Properties predicted by machine learning for real and hypothetical materials:

At the ML-r²SCAN level, Al9Ga6Te4Y6Zn5 in C2/m shows a phonon-limited resistivity at 300 K of 35 μΩ cm.
According to ML-r²SCAN, a (001)-oriented surface of strontium scandium oxide SrSc2O4 in Pnma (from the bulk band edges) has an ionization energy of 5.7 eV.